Predictions of a model fitted to DFT

Formula  Space group  System  Theory  Remark  ε(+/0) − E$_v$ [eV]
dithallium triselenide  Cc  native thallium interstitial  ML-r²SCAN with HSE06 band edges  further charges may be stable  1.04
MgZn$_7$O$_8$  Cm  vanadium at the magnesium position  ML-hybrid DFT (HSE06)  further charges may be stable  2.71
RbCdSb  Pban  cadmium-on-rubidium antisite defect  ML-r²SCAN+rVV10 with HSE06 band edges  further charges may be stable  0.38
Ba$_3$In$_2$O$_6$  I4/mmm  tin at the indium position  ML-hybrid DFT (HSE06)  further charges may be stable  2.09
Ra$_5$Cd$_3$Te$_2$Se$_6$  P2/m  iodine at the tellurium position  ML-hybrid DFT (HSE06)  further charges may be stable  2.05
ScZnInGeAs$_4$  I$\bar{4}$2m  indium-site vacancy  ML-r²SCAN+rVV10 with HSE06 band edges  further charges may be stable  0.58
Ga$_4$SiS$_8$  C2/m  native sulfur interstitial  ML-r²SCAN with HSE06 band edges  further charges may be stable  0.77
lithium metaniobate  R3c  sulfur at the oxygen position  ML-r²SCAN with HSE06 band edges  further charges may be stable  2.19
Ca$_3$Al$_3$NbTi$_2$O$_{14}$  P321  silicon at the aluminum position  ML-DD-RSH-CAM  further charges may be stable  5.37
strontium zirconium oxide  P2$_1$/c  strontium-on-zirconium antisite defect  ML-DD-RSH-CAM  further charges may be stable  1.82
CaSn2S3  P-3m1  S on Sn's site  ML-r²SCAN with HSE06 band edges  further charges may be stable  0.01
CdZn$_4$Se$_5$  R3m  chromium at the zinc position  ML-hybrid DFT (HSE06)  further charges may be stable  0.29
copper cadmium germanium selenide  I$\bar{4}$2m  lithium interstitial  ML-r²SCAN+rVV10 with HSE06 band edges  further charges may be stable  0.86
Cs$_2$Mn$_6$Bi$_3$Sb$_4$F$_{25}$  P2$_1$/c  fluorine-site vacancy  ML-DD-RSH-CAM  further charges may be stable  2.78
MgZnTeSe  R3m  manganese at the magnesium position  ML-r²SCAN+rVV10 with HSE06 band edges  further charges may be stable  0.01
TlSi4Rh3O14  P21/c  Si on Tl's site  ML-hybrid DFT (HSE06)  further charges may be stable  1.94
InGeSe  R$\bar{3}$m  bromine at the selenium position  ML-DD-RSH-CAM  further charges may be stable  0.91
yttrium oxide iodide  Pmmn  oxygen-site vacancy  ML-r²SCAN+rVV10 with HSE06 band edges  further charges may be stable  2.76
Ba$_4$Ga$_2$Sb$_2$MoWO$_{18}$  P2$_1$  silicon at the gallium position  ML-DD-RSH-CAM  further charges may be stable  4.30
Sr$_2$Bi$_2$O$_7$  Imma  zirconium at the bismuth position  ML-r²SCAN with HSE06 band edges  further charges may be stable  0.62
AgRuO$_2$  P2/m  chlorine at the oxygen position  ML-r²SCAN with HSE06 band edges  further charges may be stable  1.25
Sr$_2$GaNbO$_6$  I4/m  tin at the gallium position  ML-hybrid DFT (HSE06)  further charges may be stable  4.39
BiCuPdSe3  P212121  Re on Bi's site  ML-hybrid DFT (HSE06)  further charges may be stable  0.45
CuZn2AlS4  I-42m  Ni on Zn's site  ML-r²SCAN with HSE06 band edges  further charges may be stable  0.41